GdLu23Ge6F48 (P23) / ML-r2SCAN / formation enthalpy -3.6 eV per atom
C4H12Co2Ru2O8P2 (P-1) / ML-r²SCAN+U+rVV10 / formation enthalpy -0.8 eV per atom
PdGeAs2 (P2_1/c) / ML-r²SCAN+rVV10 / formation enthalpy -0.2 eV per atom
CsCaMnCl5 (C2/c) / ML-r²SCAN+U+rVV10 / formation enthalpy -2.2 eV per atom